Estimates for ideal, clean interfaces

Within surrogate r2SCAN+rVV10, rhombohedral BaTiO3(11-20) on a CeO2(110) substrate is found to have an ideal work of separation (W_sep) of 1.57 J/m2.

Within surrogate r2SCAN+rVV10, a film of Cd(0001) on C-terminated tungsten carbide-structured WC(0001) (remark: this method has passed no lab check, and failed one on pairs that react) is found to have a separation work of 2.03 J/m2.

Zn(0001) on a ZnSe(111)A substrate was studied in surrogate r2SCAN+rVV10 (remark: this method failed a lab check: work of separation), where its ideal work of separation (W_sep) equals 0.58 J/m2.

ScPt(110) on a ThOTe(001) substrate was studied in surrogate r2SCAN+rVV10 (remark: this method failed a lab check: work of separation), where its ideal work of separation (W_sep) equals 0.84 J/m2.

Within surrogate r2SCAN+rVV10, TiB2(0001) on a CaTiO3(100) substrate (remark: this method failed a lab check: work of separation) is found to have an ideal work of separation (W_sep) of 3.17 J/m2.

IrSi(101) on a MnO2(110) substrate was studied in surrogate r2SCAN+rVV10 (remark: this method failed a lab check: work of separation), where its ideal work of separation (W_sep) equals 2.11 J/m2.

Within surrogate r2SCAN+rVV10, a film of Ta(110) on rock salt-structured BaO(001) (remark: this method failed a lab check: a work of adhesion's change between two substrates) is found to have a separation work of 1.5 J/m2.

Within surrogate r2SCAN+rVV10, Zr(0001) on a Ti2O3(0001) substrate is found to have an ideal work of separation (W_sep) of 2.46 J/m2.

Pm-3m LaSn3(100) on Fm-3m KI(110) was studied in surrogate r2SCAN+rVV10 (remark: this method failed a lab check: work of separation), where its ideal work of separation (W_sep) equals 0.37 J/m2.

TiC(100) on a Ru2Si(001) substrate was studied in surrogate r2SCAN+rVV10, where its ideal work of separation (W_sep) equals 2.88 J/m2.

Within surrogate r2SCAN+rVV10, CaF2(111) on a NaF(100) substrate is found to have an ideal work of separation (W_sep) of 0.44 J/m2.

orthorhombic BaTiO3(010) on an AlF3(10-14) substrate was studied in surrogate r2SCAN+rVV10, where its ideal work of separation (W_sep) equals 1.45 J/m2.